Properties predicted by machine learning (not calculations)

When Bi3AsTe3 (space group R3m) (temperature: 300) is calculated with ML-r²SCAN+rVV10, the κL (avg., isotopically pure, 300 K, r2SCAN-BTE) is 1.64 W/(m·K).
We ran ML-r²SCAN+U on BaCa2Mn3F18 (space group Fddd) (at 300 K) and found that its isotopically pure κph is 1.21 W/(m·K).
When HoTl3ZnCuP13 (space group P1) (at 300 kelvin) is calculated with ML-r2SCAN, the isotopically pure κph is 0.85 W/(m·K).
We ran ML-r2SCAN on C12H9BrN4O (space group P-1) (at 300 kelvin) and found that its isotopically pure κph is 1.56 W/(m·K).
We ran ML-r2SCAN on CaMg2Ga2N4 (calcium magnesium gallium nitride) (space group Cm) (at 300 kelvin) and found that its isotopically pure κph is 9.5 W/(m·K).
When Ga2Te2Se (space group Cc) (at 300 kelvin) is calculated with ML-r²SCAN+rVV10, the isotopically pure κph is 3.15 W/(m·K).
When Tm2S3 (thulium(III) sulfide) (space group P21/m) (at 300 kelvin) is calculated with ML-r2SCAN, the isotopically pure κph is 3.3 W/(m·K).
When Li4Ca3Si2N6 (space group C2/c) is calculated with ML-r2SCAN, the κL (avg., isotopically pure, 300 K, r2SCAN-BTE) is 3.8 W/(m·K).
We ran ML-r2SCAN on LiAgCdHfSe2S2 (space group C2) (temperature: 300) and found that its κL (avg., isotopically pure, 300 K, r2SCAN-BTE) is 1.04 W/(m·K).
When ordered Ba0.4Sr0.6S (space group P4) is calculated with ML-r²SCAN+rVV10, the κL (avg., isotopically pure, 300 K, r2SCAN-BTE) is 4.8 W/(m·K).
We ran ML-r2SCAN on Y2MnSe4 (yttrium manganese selenide) (space group Fd-3m) (at 300 kelvin) and found that its isotopically pure κph is 4.8 W/(m·K).
We ran ML-r2SCAN on TiV4HgO12 (titanium vanadium mercury oxide) (space group Pbcn) (at 300 kelvin) and found that its isotopically pure κph is 1.47 W/(m·K).
We ran ML-r2SCAN on Li3LaAs2 (lithium lanthanum arsenide) (space group Pmn21) (temperature: 300) and found that its κL (avg., isotopically pure, 300 K, r2SCAN-BTE) is 2.56 W/(m·K).
We ran ML-r2SCAN on MnFeSi2O6 (space group C2/c) (at 300 K) and found that its isotopically pure κph is 4.6 W/(m·K).
We ran ML-r2SCAN on Zn4Ge2O7(O3) (space group Pbcm) and found that its κL (avg., isotopically pure, 300 K, r2SCAN-BTE) is 3.02 W/(m·K).
When NbVRu2Sb2 (space group Pm) (at 300 K) is calculated with ML-r2SCAN, the isotopically pure κph is 14.0 W/(m·K).